crystal, symmetry, functional, electron effective mass [m₀]
MgCaBr4, Imma, ML-r2SCAN+U, 0.41